Machine-learning estimates for possibly hypothetical materials (not simulated directly):

ML-r2SCAN run on CaO5TaTi in P-6m2 finished: elastic modulus c12 = 128 GPa